monoclinic Pd<sub>4</sub>Si<sub>2</sub>Bi (space group C2/m); ML-r2SCAN; estimated bandgap energy 0.00 eV
hexagonal Sc<sub>2</sub>Nb<sub>5</sub>GaPN<sub>4</sub> (space group P6<sub>3</sub>/mmc); ML-PBEsol; estimated bandgap energy 0.00 eV